Surrogate-model predictions

1. Ti-terminated 211 MAX-type Ti2AlC(0001)/Ru(0001) interface: ML-estimated r²SCAN+rVV10 (remark: this method has passed no lab check, and failed one on pairs that react) work of separation 5.64 J/m²
2. orthorhombic PtGe(001)/orthorhombic Sr3As4(110): ML-estimated r²SCAN+rVV10 (remark: this method failed a lab check: work of separation) work of separation 1.36 J/m²
3. P42/mnm MoO2(100) on I41/amd CaCrO4(110): ML-estimated r²SCAN+rVV10 (remark: this method failed a lab check: work of separation) work of separation 0.44 J/m²
4. Imma BaAg2(011) on Pm-3m ThRh3(110): ML-estimated r²SCAN+rVV10 work of separation 2.41 J/m²
5. Mo(110) on WO3(001) (monoclinic tungsten trioxide structure): ML-estimated r²SCAN+rVV10 (remark: this method failed a lab check: a work of adhesion's change between two substrates) work of separation 1.96 J/m²
6. trigonal Sb2Te(0001)/orthorhombic Sn2S3(001): ML-estimated r²SCAN+rVV10 (remark: this method failed a lab check: work of separation) work of separation 0.26 J/m²
7. cubic InP(110)/tetragonal Ba2PbO4(001): ML-estimated r²SCAN+rVV10 work of separation 0.81 J/m²
8. I-4 Zr3Te(110) on R3m NiS(02-21): ML-estimated r²SCAN+rVV10 work of separation 4.49 J/m²
9. hexagonal Nb2GaC(0001)/cubic Pt(100): ML-estimated r²SCAN+rVV10 work of separation 6.48 J/m²
10. Fd-3m Pd13Te3(111) on P63/mmc AuSn(0001): ML-estimated r²SCAN+rVV10 work of separation 2.86 J/m²
11. P4/mmm NbRu(101) on Fm-3m Cu(110): ML-estimated r²SCAN+rVV10 work of separation 3.8 J/m²
12. TaN(10-11) (P-62m)/cubic RbCl(100): ML-estimated r²SCAN+rVV10 (remark: this method failed a lab check: work of separation) work of separation 0.66 J/m²